# Values estimated by a neural network for known or invented materials (not calculations)

| Crystal | Symmetry | System | Functional | Remark | Result |
|---|---|---|---|---|---|
| Mg3Te2S | #9 | point defect S_i | ML-HSE06 hybrid DFT | further charges may be stable | transition level above valence band (+1/0) 0.48 eV |
| Al2Zn2GePd10Rh | #5 | - | ML-r2SCAN meta-GGA | - | estimated band gap 0.00 eV |
| LiGdMnO3 | Cmcm | - | ML-HSE06 hybrid DFT | - | electronic permittivity 3.85 |
| a-Si0.32Sb0.34Te0.15Se0.19 | - | - | ML-r2SCAN+rVV10 | a learned potential made the glass | formation energy 0.01 eV/atom |